ML estimates (not first-principles results)

At the ML-r²SCAN level, tin(II) oxide (P2₁2₁2₁, no. 19) shows an εs of 13.9.
At the ML-r²SCAN level, SrY₅F₁₇ (P1, no. 1) shows an εs of 10.7.